| Compound | Symmetry | System | Method | Remark | Result |
|---|---|---|---|---|---|
| InAs/Al0.1875Ga0.8125As, pseudomorphic on GaAs(001) | - | - | ML-HSE06+SOC | this method failed a lab check | hole barrier from InAs into Al0.1875Ga0.8125As 0.45 eV |
| BaAgSeBr6F11 | Cmc21 | Cd on Ag's site | ML-HSE06 hybrid DFT | further charges may be stable | charge-state transition level (0/-) referenced to the VBM 2.19 eV |